Estimated by a model fitted to DFT

## P6$_{3}$/mmc MnAs (10$\bar{1}$0) deposited on Pnma MoO$_{3}$ (100)
ML-r²SCAN+rVV10 results
remark: this method failed a lab check: work of separation
interface separation energy: 1.06 J m-2